AlGa2 [R-3m, rhombohedral] by ML-r2SCAN+rVV10 => interband ε2 (5 eV) 1.26
BeCuGePN4 [I-4, tetragonal] by ML-r2SCAN shifted to the HSE06 gap => onset of direct absorption at 1 per μm 3.95 eV